| compound | symmetry | theory | plasma frequency ωp [eV] |
|---|---|---|---|
| Mg6Rh5Au | Cmmm | ML-r2SCAN | 5.52 |
| Ca2Rh3Ta | Cmmm, No. 65 | ML-r2SCAN | 3.34 |
| Ca10LaSr3Zn16 | P4/mmm, No. 123 | ML-r2SCAN | 4.36 |
| CuSnTaZn | Imm2, No. 44 | ML-r2SCAN | 4.18 |
| Al2PdSr | Cmcm, No. 63 | ML-r2SCAN | 4.47 |
| Fe3Ga3TaZr2 | C2/m, No. 12 | ML-r2SCAN | 2.01 |
| FeNi4Y | Cmmm, No. 65 | ML-r2SCAN | 4.29 |
| Ge4Ir6Sm | P-6m2, No. 187 | ML-r2SCAN | 2.93 |